formula, symmetry, case, theory, remark, result
CsVHAs3O10, No. 15, -, ML-hybrid DFT (HSE06), -, electronic permittivity 3.0
tetragonal LaCuOSe (100)/tetragonal CuGaTe2 (110), -, -, ML-r2SCAN+rVV10 with HSE06 band edges, -, valence offset (film less substrate) -0.4 eV
"chalcopyrite AgGaTe2 (103) on a hexagonal Mg (0001) substrate, fit 4", -, -, ML-r2SCAN+rVV10, this method failed a lab check, work of separation 1.0 J/m²
C2H6PONSCl2, No. 2, (121) facet, ML-DFT (r2SCAN), -, ionization energy 6.4 eV
gadolinium nickel palladium oxide Gd2NiPdO6, No. 14, (11-3) facet, ML-RPBE, -, adsorption energy of OOH by RPBE 3.4 eV
ω-Hf, -, isolated Cu solute atom, ML-DFT (r2SCAN), -, heat of solution from its element 0.7 eV
TaNb2W2, Cmcm, -, ML-DFT (r2SCAN), -, formation energy 0.0 eV/atom
PtGe2 contact on Ge (100), -, -, ML-r2SCAN with HSE06 band edges, this method failed a lab check, electron barrier 0.7 eV